Calculated results with some random noise added

| formula | case | theory | transition level below conduction band (+2/0) [eV] |
|---|---|---|---|
| monoclinic HfO$_{2}$ | $\mathrm{N_{i}}$-$\mathrm{N_{i}}$ complex | approximate DFT-HSE06 | 3.91 |